Machine-learning estimates, not calculations

Calculations on interstitial platinum diffusion in gallium phosphide (q=0) with surrogate HSE06 hybrid DFT yield a migration barrier of 0.69 eV. With estimated HSE06 hybrid DFT, we obtain for the yttrium–vacancy pair moving on the silicon sublattice in 4H-silicon carbide (q=+1) a migration barrier of 5.91 eV. With ML-HSE06 hybrid DFT, we obtain for interstitial nitrogen diffusion in orthorhombic yttrium fluoride (q=-1) a migration barrier of 0.94 eV. With ML-estimated r2SCAN meta-GGA, we obtain for interstitial cobalt diffusion in gallium antimonide (q=+2) a migration barrier of 0.55 eV. Calculations on interstitial arsenic diffusion in zinc oxide (q=-1) with ML-estimated r2SCAN meta-GGA yield a migration barrier of 1.01 eV. With ML-estimated HSE06 hybrid DFT, we obtain for Cl migration by the vacancy mechanism in BeO [P63mc] (wurtzite, on O's site, paired with a vacancy of O, charge -1) a migration barrier of 5.63 eV. With surrogate r2SCAN meta-GGA, we obtain for interstitial cadmium diffusion in polar orthorhombic hafnium oxide (q=0) a migration barrier of 1.42 eV. Calculations on interstitial tungsten diffusion in aluminum arsenide (q=+4) with ML-estimated HSE06 hybrid DFT yield a migration barrier of 1.86 eV. Calculations on interstitial chlorine diffusion in zircon-type hafnium silicate (q=+3) with ML-r2SCAN meta-GGA yield a migration barrier of 1.13 eV. Calculations on interstitial platinum diffusion in hexagonal boron nitride (q=+2) with ML-r2SCAN meta-GGA yield a migration barrier of 0.57 eV. With estimated r2SCAN meta-GGA, we obtain for interstitial chlorine diffusion in bixbyite yttrium oxide (q=+3) a migration barrier of 1.91 eV. Calculations on interstitial tungsten diffusion in germanium (q=+2) with surrogate HSE06 hybrid DFT yield a migration barrier of 1.34 eV. Calculations on the chlorine–vacancy pair moving on the nitrogen sublattice in aluminum nitride (q=+3) with surrogate r2SCAN meta-GGA yield a migration barrier of 4.55 eV. With ML-predicted r2SCAN meta-GGA, we obtain for interstitial yttrium diffusion in β-gallium oxide (q=+3) a migration barrier of 0.92 eV. Calculations on O migration by the interstitial mechanism in GaN [P63mc] (wurtzite, charge -2) with ML-estimated HSE06 hybrid DFT yield a migration barrier of 1.65 eV. Calculations on Au migration by the interstitial mechanism in SiO2 [P3221] (α-quartz, charge +3) with surrogate r2SCAN meta-GGA yield a migration barrier of 0.63 eV. Calculations on Cu migration by the interstitial mechanism in GeO2 [P3121] (α-quartz, charge 0) with estimated r2SCAN meta-GGA yield a migration barrier of 0.25 eV. Calculations on interstitial carbon diffusion in orthorhombic disilicon dinitride oxide (q=-2) with ML-estimated r2SCAN meta-GGA yield a migration barrier of 1.26 eV. Calculations on interstitial nitrogen diffusion in cadmium telluride (q=+1) with estimated r2SCAN meta-GGA yield a migration barrier of 0.82 eV. With ML-r2SCAN meta-GGA, we obtain for Sn migration by the interstitial mechanism in CaF2 [Fm-3m] (fluorite-type, charge +2) a migration barrier of 1.85 eV. Calculations on interstitial copper diffusion in tetragonal strontium titanate (q=+3) with ML-r2SCAN meta-GGA yield a migration barrier of 1.76 eV. With ML-estimated HSE06 hybrid DFT, we obtain for interstitial fluorine diffusion in bulk 2H-tungsten disulfide (q=+1) a migration barrier of 1.71 eV. Calculations on interstitial platinum diffusion in bixbyite scandium oxide (q=0) with ML-predicted r2SCAN meta-GGA yield a migration barrier of 1.48 eV. Calculations on the arsenic–vacancy pair moving on the tellurium sublattice in zinc telluride (q=+1) with ML-estimated r2SCAN meta-GGA yield a migration barrier of 1.56 eV. With surrogate HSE06 hybrid DFT, we obtain for interstitial molybdenum diffusion in tetragonal zirconia (q=+6) a migration barrier of 2.88 eV. With estimated r2SCAN meta-GGA, we obtain for interstitial oxygen diffusion in gallium arsenide (q=-2) a migration barrier of 1.8 eV. With surrogate HSE06 hybrid DFT, we obtain for interstitial zirconium diffusion in hexagonal lanthanum oxide (q=+4) a migration barrier of 1.68 eV. With ML-predicted r2SCAN meta-GGA, we obtain for the gallium–vacancy pair moving on the oxygen sublattice in garnet YAG (q=+1) a migration barrier of 2.64 eV. Calculations on interstitial palladium diffusion in rhombohedral lanthanum aluminate (q=+2) with surrogate r2SCAN meta-GGA yield a migration barrier of 1.69 eV. With estimated r2SCAN meta-GGA, we obtain for interstitial palladium diffusion in diamond-cubic carbon (q=+2) a migration barrier of 3.44 eV. With estimated r2SCAN meta-GGA, we obtain for the aluminum–vacancy pair moving on the silicon sublattice in C54 titanium disilicide a migration barrier of 1.05 eV. With surrogate r2SCAN meta-GGA, we obtain for the gallium–vacancy pair moving on the nickel sublattice in fluorite-type nickel disilicide a migration barrier of 3.39 eV.